Surrogate-model predictions

Task: estimate the ML-estimated r2SCAN+rVV10 result for a monoclinic ZrTe₃ (101̄)/trigonal Ta₂C (0001) stack.
Answer: work per unit area to separate the interface into two free surfaces 2.6 J m-2